Estimates, from a fitted model

Columns: ML-estimated rigidity modulus [GPa]; ML-estimated thermal conductivity k [W/(m K)]
CuPt3 77 60
BaCsF₃ 16 1.55
Ba3Pd2Mo3S14 14 1.50
CeCl₁₈Cs₂Ge₃ 5.7 0.71
Fe₃Te (space group I-4) 32 7.0
Ca₂GeO₆Te 33 1.94
CMnV₂ 110 29.1
Mg₃V 34 21.1
NbNiW 100 18.0
NNbV 140 34.5
B₂GaMn₂ 90 11.6
Mg₁.₇Be₀.₃Si₀.₇₉Sn₀.₂Sb₀.₀₁ (space group Fm-3m) 47 3.80
Mn3Bi2(ClO4)3 25 1.68
InCa4N4H2 (space group C2/c) 39 3.84
Ir₃N₂O₁₉Pb₂Sr₁₂ 44 1.34
As₀.₀₁P₀.₉₉ (space group Cmce) 22 24.4
Ge₂N₂Te 38 8.5
Fe₂Sb₂SrZn (space group F-43m) 32 2.07
Ga₂Nd₂S₇Sr 29 1.00
Ti₀.₈₈₅Cr₀.₀₂₂₄Mo₀.₀₈₉₆O₀.₀₀₁₈ (space group Im-3m) 37 9.0
Tm₀.₂₅Dy₀.₇₅ 25 8.9
AlAuLa 30 8.7
CoPrRe 30 6.1
Tm₀.₇₅La₀.₂₅ 24 9.9
CaCd₂ 22 34.2
F₈HoLiZr 33 1.59
Al₂Mn₃O₁₂Te₃ 43 1.91
Al₀.₉₈Zn₀.₀₂ 30 183
Al₀.₈Co₆.₃₂W₀.₇₀₄Nb₀.₁₇₆ 90 17.0